Surrogate-model predictions for materials that may not exist (not simulated directly):

formula & symmetry & case & method & remark & result \\
\hline
Au$_{2}$BaCu$_{2}$S$_{8}$Sc$_{2}$Sr (10-12) & P31m & - & ML-r2SCAN+rVV10 & - & surface formation energy 0.64 J m⁻² \\
ZrGe/diamond(001) & - & - & ML-r2SCAN with HSE06 band edges & this method failed a lab check & electron Schottky barrier 3.88 eV \\
Ge$_{4}$Rh$_{2}$Sr & Pm & - & ML-r²SCAN & - & bulk elastic modulus 100 GPa \\
Ca2Ag12Ga5 & R-3m & (10-10) surface & ML-r²SCAN & - & surface formation energy 0.87 J m⁻² \\